# Values estimated by a neural network for materials that may not exist

Q: What does ML-r2SCAN+rVV10 give for the (01-12) facet of rhombohedral Tl4Ge2BiSbTe11 [R-3m, rhombohedral] (from the bulk band edges)?
A: The VBM depth below vacuum is 4.80 eV.

Task: estimate the ML-HSE06 result for the (001) surface of SnV4S12 [C2] (from the bulk band edges).
Answer: VBM depth below vacuum 6.36 eV